Surrogate-model predictions

Q: What does ML-estimated r2SCAN+rVV10 give for a film of Ni3C(11-23) [R-3c] on Hf2Te(100) [C2/m]?
A: The work of separation per unit area is 2.83 J/m².